At the ML-HSE06 + SOC level, the interface of In0.5625Al0.0625Ga0.375As with In0.4375Ga0.5625As0.5625P0.4375 (substrate: In0.875Al0.125As(001)) (remark: this method failed a lab check) shows a barrier height for electrons going from In0.5625Al0.0625Ga0.375As to In0.4375Ga0.5625As0.5625P0.4375 of 0.20 eV.
According to ML-r2SCAN+rVV10, Ra2BeGa2Te6 (R-3m) has an effective mass of holes of 0.62 m_0.
At the ML-r2SCAN, over all directions level, AgBeAlTe3 (C2221) shows an average electron effective mass of 0.42 m_0.
At the ML-HSE06 level, Mg at the S position in BaAl2S4 (I422) (remark: further charges may be stable) shows a (+/0) donor level above the valence band of 3.05 eV.
At the ML-r2SCAN+rVV10 level, amorphous 39.9La2O3-43.4SiO2-16.8ZrO2 (mol%) (remark: a learned potential made the glass) shows a tensile modulus of 83 GPa.
According to ML-r2SCAN+rVV10, the (111) facet of Zn3MnTe4 (P-4m2) has a specific surface energy of 0.50 J/m².
At the ML model of the study of adsorption in HSE06+D4 (starting from r2SCAN's structures) level, the (001) facet of Pd3Nb2P (P4/mmm) shows an adsorption energy ΔE_H calculated with HSE06+D4 of -0.60 eV.
At the ML-r2SCAN level, Nd5Ge3C (P-31m) shows a bulk resistivity at room temperature of 257 μΩ cm.
According to ML-r2SCAN+rVV10 with HSE06 band edges, Cu2O(111) (Pn-3m) with a GaAs(110) (F-43m) overlayer has a barrier height for holes going from GaAs to Cu2O of 0.49 eV.
According to ML-r2SCAN with HSE06 band edges, Pt at the Ta position in SrBi2Ta2O9 (Cmc21) (at the defect's most favorable μ limit) (remark: further charges may be stable) has an E_form (EF at midgap) of 0.74 eV.
At the ML-r2SCAN+rVV10 level, the (010) facet of Ba3LaS4 (P2/c) shows a WF of 1.70 eV.
At the ML-r2SCAN level, BaSnS2O2Se2 (P3m1) shows an incompressibility of 37.8 GPa.
At the ML-r2SCAN and HSE06 level, Sr2Sc2O5 (Pbcm) shows a static εr of 16.0.
According to ML-r2SCAN, an amorphous SiO2–HfO2 dielectric stack incorporating a layer of Zr–Tc–O with cation fractions of 75% Zr and 25% Tc (remark: a learned potential made the glass; this method failed a lab check; the HfO2 is largely crystalline) has a ΔVT of -0.213 V.
According to ML-r2SCAN+rVV10, Tl3In2Bi10As (R-3m) has a formation energy of 0.04 eV per atom.
At the ML-r2SCAN+rVV10 with HSE06 band edges level, La2O3(0001) (P-3m1) with a VFeSb(110) (F-43m) overlayer shows a barrier height for holes going from VFeSb to La2O3 of 2.98 eV.
At the ML-r2SCAN level, Li2In2GeS6 (Cc) shows an average electron effective mass of 0.42 m_0.
At the ML-r2SCAN level, PdCuAg2 (P4/mmm) shows a predicted VBM–CBM gap of 0.00 eV.
At the ML-DD-RSH-CAM level, O vacancy in CaMn(CO3)2 (R-3) (remark: further charges may be stable) shows a (0/-) acceptor level above the valence band of 6.79 eV.
At the ML-r2SCAN+rVV10 with HSE06 band edges level, Sb(0001) in contact with anatase-structured TiO2(101) shows an electron barrier height of 0.30 eV.
At the ML-r2SCAN with HSE06 band edges level, a Pt3Zn/CdSe(0001) Schottky contact (remark: this method failed a lab check) shows an electron barrier height of 0.06 eV.
At the ML-r2SCAN level, Rb2PaSeO6 (P-4m2) shows an intraband plasma frequency of 1.82 eV.
At the ML-r2SCAN level, CdNiTe2 (I-42d) shows an optical dielectric constant calculated with r2SCAN of 11.6.
At the ML-r2SCAN+rVV10 with HSE06 band edges level, CoAl(110) in contact with Ta2O5(111) shows an electron barrier height of 0.94 eV.